Surrogate-model predictions

Task: estimate the surrogate r²SCAN+rVV10 result for K(110) on CeO2(111) (fluorite structure) (remark: this method failed a lab check: a work of adhesion's change between two substrates).
Answer: work of separation 1.03 J/m²

Task: estimate the surrogate r²SCAN+rVV10 result for the Na (110) [Im-3m]/CuRhO2 (10-14) [R-3m] interface (remark: this method failed a lab check: work of separation).
Answer: work of separation 2.78 J/m²

Task: estimate the surrogate r²SCAN+rVV10 result for Rh(001) on LiGaO2(100) (β-NaFeO2 structure) (remark: this method failed a lab check: a work of adhesion's change between two substrates).
Answer: work of separation 2.36 J/m²

Q: What does surrogate r²SCAN+rVV10 give for the LaRh2 (110) [Fd-3m]/InTaO4 (110) [P2/c] interface (remark: this method failed a lab check: work of separation)?
A: The work of separation is 2.77 J/m².

Q: What does surrogate r²SCAN+rVV10 give for the Zr9S2 (001) [I4_1/amd]/V3S (110) [I-42m] interface?
A: The work of separation is 3.31 J/m².

Q: What does surrogate r²SCAN+rVV10 give for Fd-3m Ge(111) on R-3m BaNiF6(11-20)?
A: The work of separation is 1.76 J/m².

Q: What does surrogate r²SCAN+rVV10 give for C2/m NbAs2(10-1) on P63/mmc Ti2GaN(0001)?
A: The work of separation is 3.4 J/m².

Task: estimate the surrogate r²SCAN+rVV10 result for the YAg (111) [Pm-3m]/TaB2 (0001) [P6/mmm] interface.
Answer: work of separation 3.28 J/m²

Task: estimate the surrogate r²SCAN+rVV10 result for the NiSb (10-11) [P6_3/mmc]/ZnS (110) [F-43m] interface (remark: this method failed a lab check: work of separation).
Answer: work of separation 0.95 J/m²

Q: What does surrogate r²SCAN+rVV10 give for Fm-3m LaTe(100) on Fm-3m Co2MnGa(100)?
A: The work of separation is 2.09 J/m².

Task: estimate the surrogate r²SCAN+rVV10 result for P42/mbc SeO2(100) on P-3m1 ZrS2(0001).
Answer: work of separation 0.19 J/m²

Task: estimate the surrogate r²SCAN+rVV10 result for the SrTiO3 (110) [Pm-3m]/Bi2Te3 (0001) [R-3m] interface.
Answer: work of separation 0.28 J/m²

Q: What does surrogate r²SCAN+rVV10 give for the BaB2Se6 (001) [Cmce]/CaF2 (110) [Fm-3m] interface?
A: The work of separation is 0.41 J/m².

Task: estimate the surrogate r²SCAN+rVV10 result for Fddd TiSi2(001) on P212121 BaGeO3(001) (remark: this method failed a lab check: work of separation).
Answer: work of separation 0.96 J/m²

Q: What does surrogate r²SCAN+rVV10 give for the W2C (101) [Pbcn]/Rb2PbCl6 (111) [Fm-3m] interface (remark: this method failed a lab check: work of separation)?
A: The work of separation is 2.59 J/m².

Q: What does surrogate r²SCAN+rVV10 give for the Al (110) [Fm-3m]/MnAl (001) [P4/mmm] interface?
A: The work of separation is 3.28 J/m².